Q: What does ML-r2SCAN+rVV10 give for Y₃ZrO (201̄) in C2/m?
A: The work function Φ is 3.54 eV.

Task: estimate the ML-DFT-r2SCAN result for a neutral B vacancy in BaRh(BO3)F2 in P63/m (B-rich).
Answer: defect formation energy 8.32 eV

Task: estimate the ML model of the study of adsorption in HSE06 (starting from r2SCAN's structures) result for the (10-14) surface of ZrCo2 in P63/mmc.
Answer: NH₃ adsorption energy (HSE06) -1.17 eV

Q: What does ML-HSE06 + SOC give for Zn0.5625Cd0.4375S0.625Te0.375/Hg0.5625Mg0.4375S on GaAs(001) (remark: this method failed a lab check)?
A: The ΔEc (second layer relative to the first layer) is -0.77 eV.

Task: estimate the ML-DFT-r2SCAN result for NbZn₃Fe₃Co₃Re₂ in R3m.
Answer: estimated band-gap energy 0.00 eV

Q: What does ML-r2SCAN+rVV10 give for BiOCl in P4/nmm (300 K)?
A: The lattice thermal conductivity κl in the absence of isotopic disorder is 4.0 W/(m K).

Task: estimate the ML-r2SCAN+rVV10 with HSE06 band edges result for Pm-3m NbRh3(111) on P63mc AlN(11-20), fit 2 (remark: this method failed a lab check).
Answer: Schottky barrier Φn 2.98 eV

Q: What does ML-r2SCAN+rVV10 give for amorphous La37Al31Y24Ni8 oxide (remark: a learned potential made the glass)?
A: The Young modulus is 96 GPa.